According to ML-r2SCAN+rVV10 with HSE06 band edges, the Sn_S defect in Ba₂SnS₄ (P2₁/m, no. 11) (at the chemical potential limit most favorable to the defect) (remark: further charges may be stable) has a formation energy with the Fermi level at midgap of 2.52 eV.
At the ML-r2SCAN+rVV10 with HSE06 band edges level, Ca vacancy in CaLaAgS3 (Pnma) (in the growth that favours it most) (remark: further charges may be stable) shows a formation energy with the Fermi level at midgap of 0.51 eV.
At the ML-r2SCAN with HSE06 band edges level, the Se_Ga defect in gallium sesquiselenide (Cc, no. 9) (at the chemical potential limit most favorable to the defect) (remark: further charges may be stable) shows a formation energy with the Fermi level at midgap of 1.13 eV.
According to ML-r2SCAN+rVV10 with HSE06 band edges, the Sb_Cd defect in MgCd₂ZnSe₄ (I4̄, no. 82) (at the chemical potential limit most favorable to the defect) (remark: further charges may be stable) has a formation energy with the Fermi level at midgap of 0.87 eV.
According to ML-r2SCAN with HSE06 band edges, the Va_B defect in BaB₄Se₇ (Pmn2₁, no. 31) (at the chemical potential limit most favorable to the defect) (remark: further charges may be stable) has a formation energy with the Fermi level at midgap of 0.49 eV.
According to ML-r2SCAN with HSE06 band edges, the Beᵢ defect in Mg₃BeO₄ (Pmn2₁, no. 31) (at the chemical potential limit most favorable to the defect) (remark: further charges may be stable) has a formation energy with the Fermi level at midgap of 0.53 eV.
According to an ML model of the study of a defect (r2SCAN+rVV10, against HSE06's band edges), vanadium incorporated on the Al sublattice in TlAlS₂ (C2/c, no. 15) (remark: further charges may be stable) has a defect formation energy for a midgap Fermi level, minimized over the allowed atomic chemical potentials of 0.51 eV.
At the ML-r2SCAN with HSE06 band edges level, the La_Zn defect in zinc tin trioxide (R3c, no. 161) (at the chemical potential limit most favorable to the defect) (remark: further charges may be stable) shows a formation energy with the Fermi level at midgap of 0.02 eV.
According to ML-r2SCAN with HSE06 band edges, the Scᵢ defect in YSc₃O₆ (P2₁/m, no. 11) (at the chemical potential limit most favorable to the defect) (remark: further charges may be stable) has a formation energy with the Fermi level at midgap of -1.96 eV.
At the ML-r2SCAN with HSE06 band edges level, the Mn_Cd defect in CdAlAsS (R3m, no. 160) (at the chemical potential limit most favorable to the defect) (remark: further charges may be stable) shows a formation energy with the Fermi level at midgap of 0.08 eV.
According to an ML model of the study of a defect (r2SCAN, against HSE06's band edges), the La_Sr defect in SrAu₂O₄ (I4₁/a, no. 88) (remark: further charges may be stable) has a defect formation energy for a midgap Fermi level, minimized over the allowed atomic chemical potentials of 0.26 eV.
At the ML-r2SCAN with HSE06 band edges level, the Ge_Zn defect in zinc orthogermanate (P4₃22, no. 95) (at the chemical potential limit most favorable to the defect) (remark: further charges may be stable) shows a formation energy with the Fermi level at midgap of -1.13 eV.